* amorphous Fe0.55Co0.16Ni0.05P0.24 alloy: ML-DFT-r2SCAN (remark: a learned potential made the glass; the modulus is about 15% above a fully relaxed glass's) tensile modulus 151 GPa
* amorphous tin silicon oxynitride (Si/(Sn+Si) = 0.38, N/(N+O) = 0.52): ML-r²SCAN+rVV10 (remark: a learned potential made the glass) tensile modulus 111 GPa
* amorphous Al45Zr32W23 oxide: ML-r²SCAN+rVV10 (remark: a learned potential made the glass) tensile modulus 101 GPa
* a-Hf0.68Mo0.04H0.28 (2.001 g/cc): ML-r²SCAN+rVV10 (remark: a learned potential made the glass) tensile modulus 101 GPa
* amorphous Ga8Sb11Te50Si31: ML-r²SCAN+rVV10 (remark: a learned potential made the glass) tensile modulus 24.7 GPa
* amorphous Sn56W30Zn14 oxide: ML-r²SCAN+rVV10 (remark: a learned potential made the glass) tensile modulus 88 GPa
* amorphous Hf72Ta20Ge8 oxide: ML-r²SCAN+rVV10 (remark: a learned potential made the glass) tensile modulus 132 GPa
* amorphous Nb69Ti22Si9 oxide: ML-r²SCAN+rVV10 (remark: a learned potential made the glass) tensile modulus 74 GPa